Surrogate-model predictions for materials that may not exist:

| Crystal | Symmetry | Theory | Result |
|---|---|---|---|
| Sc₂NIn | P6₃/mmc, no. 194 | ML-DFT-r2SCAN | bulk elastic modulus 108 GPa |
| Ir₂ZnTe₄ | Fd3̄m, no. 227 | ML-DFT-HSE06 | estimated band gap 0.97 eV |